Surrogate-model predictions

[estimated HSE06] GaAs (F-43m), interstitial tungsten diffusion, zinc-blende, charge +2: migration barrier = 1.39 eV
[ML-estimated HSE06] diamond-cubic Ge (Fd-3m), O-on-Ge substitution in the first coordination shell of In substituting for Ge: Fermi-level-dependent binding energy at mid-gap = 1.42 eV
[surrogate HSE06] HfO2 (Pca21), La on Hf's site next to Na on Hf's site: binding energy (positive if they attract) (La_Hf(0) + Na_Hf(+1) → La_Hf–Na_Hf(+1)) = 0.77 eV
[ML-estimated HSE06] wurtzite GaN, In_Ga-W_Ga complex: complex binding energy for total charge +1 = 0.06 eV
[estimated HSE06] 4H-silicon carbide, vanadium at the C position next to H at the C position: E_bind (positive means attraction) for neutral pair from neutral constituents = 2.68 eV
[ML-estimated HSE06] HfZrO4 (Pc), complex of a P atom occupying an O site and a Ti_Zr substitution, an ordered alloy: binding energy (positive if they attract) (P_O(+7) + Ti_Zr(0) → P_O–Ti_Zr(+7)) = 1.39 eV
[ML-HSE06] cubic Y2O3, sulfur in place of one oxygen atom paired with titanium replacing an yttrium atom (remark: shallow levels aren't counted): transition level for +1/0 relative to the VBM = 3.79 eV
[estimated HSE06] InGaZnO4 (P2/m), La_Ga-V_Ga complex, an ordered alloy: neutral binding energy = 1.13 eV
[ML-predicted HSE06] hexagonal BN, Be substituting for B next to interstitial Cu: binding energy (positive if they attract) (between neutral defects) = 5.46 eV
[ML-r2SCAN] ZnO (P63mc), I_O + V_O complex carrying total charge +1, wurtzite: migration barrier = 2.75 eV
[surrogate HSE06] monoclinic ZrO2 (P21/c), first-neighbour pair formed by In on the Zr sublattice and one Si atom in place of a host Zr atom (remark: shallow levels aren't counted): -1/-2 charge-state transition energy above the VBM = 4.99 eV
[estimated HSE06] bulk 2H-MoS2, 1NN complex of Nb occupying one Mo site with a single Ge atom replacing Mo: defect-pair binding energy for Ge_Mo(-1) + Nb_Mo(-1) → Ge_Mo–Nb_Mo(-2) = -0.44 eV
[surrogate HSE06] rutile SnO2, complex of a single Si atom replacing Sn and Si on the Sn sublattice at nearest-neighbour separation: binding energy (positive if they attract) (Si_Sn(+1) + Si_Sn(+1) → Si_Sn–Si_Sn(+2)) = 0.52 eV
[surrogate HSE06] silicon, one Be atom in an interstitial position paired with the Sn-on-Si substitution at nearest-neighbour distance: binding energy evaluated at the conduction band's bottom = 0.24 eV
[ML-HSE06] rock-salt MgO, phosphorus atom occupying a magnesium site paired with an oxygen vacancy: fixed-charge binding energy (q = -2) = 1.12 eV
[ML-r2SCAN] In2O3 (Ia-3), Mn migration by the interstitial mechanism, bixbyite, charge +1: kinetic barrier to long-range diffusion = 0.75 eV
[surrogate HSE06] diamond, nearest-neighbour pair of one O atom in an interstitial position and the Sn-on-C substitution (remark: shallow levels aren't counted): +1/0 level relative to the VBM = 0.49 eV
[ML-estimated r2SCAN] BeO, Pt interstitial with charge 0, wurtzite: hopping barrier for long-range diffusion = 1.07 eV
[surrogate HSE06] w-AlN, C occupying one N site in the first coordination shell of P substituting for N: energy lowering upon pairing, C_N(+1) + P_N(+2) → C_N–P_N(+3) = 1.6 eV
[surrogate HSE06 hybrid DFT] zinc-blende ZnS (F-43m, #216), gallium at the zinc position complexed with an interstitial vanadium atom (remark: shallow levels aren't counted): transition level above valence band (+1/0) = 2.41 eV
[ML-HSE06] zinc-blende GaP, extra Li atom between lattice sites immediately neighbouring an interstitial Fe atom: complex binding energy for total charge +1 = 0.17 eV
[surrogate HSE06] α-Al2O3, Be on Al's site next to Y on Al's site (remark: shallow levels aren't counted): depth of the +1/0 level below the CBM = 7.1 eV
[ML-HSE06] β-Ga2O3, Ta on Ga's site next to interstitial C (remark: shallow levels aren't counted): ε(+4/+3) referenced to the valence band edge = 1.71 eV
[ML-r2SCAN] BAs, mobile interstitial H carrying total charge -1, zinc-blende: activation energy for migration = 0.97 eV